Estimated by a model fitted to DFT

Q: What does ML-estimated r2SCAN+rVV10 give for trigonal La2O3(01-11) on a NaN3(01-12) substrate?
A: The work of separation is 0.57 J/m².